formula  symmetry  system  theory  remark  result
monoclinic CrOsO4  No. 14  (1 0 -1) surface  ML-r2SCAN  -  surface energy γ 1.68 J m-2
amorphous Ge93Te7 oxide  -  -  ML-r²SCAN+rVV10  a learned potential made the glass  Young modulus 43.3 GPa
triclinic C16H15N3O2  No. 2  -  ML-r²SCAN+rVV10  -  estimated band-gap energy 2.61 eV
tetragonal Ag2BeGeSe4  No. 121  -  ML-HSE06  -  estimated band-gap energy 0.80 eV
orthorhombic YNp2Sc2Te6  No. 26  -  ML-r2SCAN  -  estimated band-gap energy 0.00 eV
a-In0.67Si0.19W0.07Zr0.07Ox  -  -  ML-r²SCAN+rVV10  a learned potential made the glass  Young modulus 95 GPa
orthorhombic ordered Ba0.5Ca0.5Pt5  No. 47  (0 0 1) surface  ML-r2SCAN  -  vacuum work function 3.29 eV
ZrCo deposited on α-Ga2O3(0001)  -  -  ML-r²SCAN with HSE06 band edges  this method failed a lab check  electron barrier height 0.03 eV
rhombohedral KAl4O8H3  No. 166  -  ML-r2SCAN  -  E_f -2.59 eV per atom
rhombohedral Ga7Pb8RuF40  No. 146  -  ML-r2SCAN  -  E_f -2.66 eV per atom
a-Sn–As–Se (7 at.% Sn, 12 at.% As and 81 at.% Se)  -  -  ML-r²SCAN with HSE06's shift  a learned potential made the glass; this method failed a lab check  estimated Tauc gap 1.40 eV
LiMnCo2Ge8  Pmc21  (110) surface  ML-r2SCAN  -  vacuum work function 4.23 eV
trigonal Mn2Co10Si3Ru5  No. 164  (0001) surface  an ML model of the study of adsorption in HSE06 (starting from r²SCAN's structures)  -  OH adsorption energy (HSE06) -0.28 eV
Sr0.5Ca0.5SnO3/CaSnO3 heterojunction, coherently strained to (001)-oriented La0.5Y0.5ScO3  -  -  an ML model of a dielectric-dependent hybrid + SOC  this method failed a lab check  valence band offset of Sr0.5Ca0.5SnO3 with respect to CaSnO3 0.03 eV
GaN/In0.0625Al0.8125Ga0.125N on AlN(0001)  -  -  ML-HSE06 + SOC  this method failed a lab check  valence band offset of GaN with respect to In0.0625Al0.8125Ga0.125N 0.63 eV
Zr–Ta amorphous alloy (74 at.% Zr and 26 at.% Ta)  -  -  ML-r2SCAN  a learned potential made the glass  volumetric mass density 8.66 g cm⁻³